Properties predicted by machine learning for real and hypothetical materials (not first-principles results):

NaZr₂N₃ (P6̄m2, No. 187) | ML-r2SCAN | E_form: -1.54 eV per atom